Surrogate-model predictions

We ran ML-HSE06 on Al on the Zr sublattice next to an extra N atom between lattice sites in HfZrO4 in Pc (an ordered alloy) (remark: shallow levels aren't counted) and found that its ε(+1/0) referenced to the valence band edge is 2.57 eV. When Si occupying one C site next to the Pt-on-C substitution in 4H-SiC is calculated with ML-HSE06 (remark: shallow levels aren't counted), the ε(+1/0) − E_V is 1.58 eV. When interstitial Fe beside Te in place of one Si atom in diamond cubic Si in Fd-3m is calculated with ML-predicted HSE06 (remark: shallow levels aren't counted), the location of ε(+2/+1) above the valence band edge is 0.56 eV. We ran surrogate HSE06 on Mn substituting for Al in the first coordination shell of one Fe atom in place of a host Al atom in wurtzite AlN (remark: shallow levels aren't counted) and found that its transition level above valence band (+2/+1) is 0.48 eV. When the Fe_i defect adjacent to Nb occupying one Hf site in monoclinic HfO2 in P21/c is calculated with ML-predicted HSE06 (remark: shallow levels aren't counted), the thermodynamic +1/0 level above the valence band is 3.75 eV. We ran ML-HSE06 on Ca on the Al sublattice with one P atom in place of a host Al atom as its nearest neighbour in α-Al2O3 (remark: shallow levels aren't counted) and found that its position of the -3/-5 level above the VBM is 7.72 eV. We ran ML-HSE06 on interstitial Zn paired with a single F atom replacing O at nearest-neighbour distance in wurtzite ZnO (remark: shallow levels aren't counted) and found that its location of ε(+3/+1) above the valence band edge is 2.13 eV. When C at an interstitial site next to an extra Co atom between lattice sites in cubic Y2O3 is calculated with ML-estimated HSE06 (remark: shallow levels aren't counted), the +6/+5 ionization level above the VBM is 1.36 eV. We ran ML-predicted HSE06 on the nearest-neighbour configuration of La at a site normally held by Zr and the Zr monovacancy in baddeleyite (ZrO2) (remark: shallow levels aren't counted) and found that its transition level above valence band (0/-1) is 1.17 eV.